- AgC8V15 in Cm, No. 8, neutral Ag vacancy (Vac(Ag)), under silver-rich conditions: ML-r2SCAN meta-GGA formation energy 1.19 eV
- Fe3InK9O12Rb3 in C2/m, No. 12: ML-r²SCAN+U and HSE06 static dielectric constant 9.7